Machine-learning estimates, not calculations

ML-predicted DFT-HSE06 run on alpha-Al2O3 (R-3c), W on Al's site next to interstitial Cl finished: binding energy (positive if they attract) (W_Al(+1) + Cl_i(-1) → W_Al–Cl_i(0)) = 1.66 eV